Rough figures, taken from calculations and perturbed at random.

The approximate hybrid DFT (HSE06) result for the dopant energy on the P lattice site in the second In0.5Ga0.5P atomic layer from the interface, relative to the primary interface site of N in place of As or P at the interface of In0.5Ga0.5P on GaAs(001) (1.56×10¹⁴ per cm²) is -0.04 eV.
For sample 6 of the junction between amorphous Ti0.50Si0.50 and the underlying Si with one S atom in an interstice of the film (site 3, coordination shell of 1 Ti and 4 Si), approximate HSE06+SOC gives the n-SBH change as about 0.0 eV.
For Pt migration by the vacancy mechanism in Ru (P63/mmc, hcp, on Ru's site, paired with a vacancy of Ru), the approximate DFT (r2SCAN) energy of vacancy formation is 3.2 eV.
Checked the approximate hybrid DFT (HSE06) (0/-2) defect level above the top of the valence band for the calcium-carbon pair (Ca_Ga–C_O) in monoclinic gallium sesquioxide and got 3.6 eV.
This section concerns an interfacial In_Ge or In_Si defect in the Si0.5Ge0.5/Si(111) heterostructure (1.95×10¹⁴ cm⁻²) (remark: the alloy is an ordered stand-in), whose impurity energy at the interface relative to the Si interior in approximate hybrid DFT (HSE06) is -0.2 eV.
Our approximate hybrid DFT (HSE06) estimate of the (-2/-3) defect level above the top of the valence band for the magnesium-carbon pair (Mg_Si–C_N) in β-trisilicon tetranitride (remark: C_N–Mg_Si can rearrange into a lower defect) is about 3.28 eV.
Here the (+2/+1) defect level below the bottom of the conduction band for the yttrium-nitrogen pair (Y_Hf–N_O) in ferroelectric orthorhombic hafnium(IV) oxide is given by approximate hybrid DFT (HSE06) as about 4.7 eV.
Approximate r2SCAN with HSE06 band edges | a Mg2Au/SiGe(110) Schottky junction (remark: this method failed its lab check) | Schottky barrier height for holes | about 0.4 eV
At the approximate hybrid DFT (HSE06) level, the (+1/0) defect level below the bottom of the conduction band for O on F's site next to interstitial F in CaF2 (Fm-3m) (remark: O_F–F_i(+1) has rearranged away from the named sites) is about 7.49 eV.
Our approximate DFT (r2SCAN) estimate of the E_bind of the vacancy-impurity complex (attractive if > 0) for copper-vacancy-assisted migration of copper-site manganese in Cu (copper) (No. 225, fcc) is about 0.1 eV.
Density functional theory with approximate hybrid DFT (HSE06) puts the migration energy in the (0 0 1) plane for Mg migration by the interstitial mechanism in MoS2 (P63/mmc, bulk 2H, charge +2) at 1.16 eV.
